Learned estimates of DFT results for possibly hypothetical materials (not calculations):

1. Ba2Si4Ni5Rh5 (P-42m): ML-r2SCAN R(450 nm) 48.4 %